# Output of a DFT surrogate for known or invented materials (not first-principles results)

Crystal & Symmetry & System & Method & Remark & Result \\
\hline
Fe₂NbTaSb₂ & Pm & Cr_Nb defect & ML-r2SCAN with HSE06 band edges & further charges may be stable & transition level above valence band (+1/0) 0.49 eV \\
Mn₄YBaP₄ & P4/mmm & - & ML-DFT (r2SCAN) & - & plasma frequency 1.83 eV \\
NbSn13Pd15 & R-3m & (12-32) surface & an ML model of the study of adsorption in HSE06+D4 (starting from r2SCAN's structures) & - & adsorption energy of F by HSE06+D4 -1.26 eV \\
crystalline IrRu in contact with amorphous Al₂O₃, with 4.5 interfacial O atoms per nm² & - & - & ML-DFT (r2SCAN) & a learned potential made the glass & unrelaxed work of separation 1.44 J/m² \\
Fe₃W in contact with amorphous HfO₂ & - & - & ML-DFT (r2SCAN) & a learned potential made the glass & unrelaxed work of separation 2.55 J/m² \\
interface between Mo(110) and CuAl2-structured Ni₂B(101) & - & - & ML-r2SCAN+rVV10 & this method failed a lab check & work of separation 4.96 J/m² \\
Sc2MgPd4In & P4/mmm & - & ML-DFT (r2SCAN) & - & plasma frequency 5.69 eV \\
Bi₄Au₃Rh & P2/m & - & ML-DFT (r2SCAN) & - & plasma frequency 5.73 eV \\
UKO₃I & P2₁/m & - & ML-DFT (r2SCAN) & - & hole mass 2.32 m_e \\
Ca2La4Ge2WO15 & P21/c & F on O's site & ML-hybrid DFT (HSE06) & further charges may be stable & transition level above valence band (0/-1) 4.47 eV \\
monolayer PtSe₂ in contact with HfSiS & - & - & ML-r2SCAN+rVV10 with HSE06 band edges & this method failed a lab check & electron barrier 0.76 eV \\
film of amorphous Ta₀.₆Si₀.₄O₂.₃ on monolayer MoTe₂ & - & - & ML-r2SCAN with hybrid band edges & a learned potential made the glass; this method failed a lab check & electron barrier 0.62 eV \\
2L-VIrTe₃ & - & - & ML-r2SCAN+rVV10 & this method failed a lab check & work of separation 0.393 J/m² \\
Ba₂LiBrO₆ & Fm3̄m & - & ML-DFT (r2SCAN) & - & electronic permittivity by r2SCAN 3.88 \\
SnAl₂O₄ & Ama2 & Mgᵢ defect & an ML model of the study of a defect (r2SCAN, against HSE06's band edges, with one trapped carrier's self-interaction removed) & further charges may be stable & defect's formation energy in mid-gap, under the growth that favours it 2.58 eV \\
Ir₃Ag in contact with amorphous ZrO₂ & - & - & ML-DFT (r2SCAN) & a learned potential made the glass & unrelaxed work of separation 1.18 J/m² \\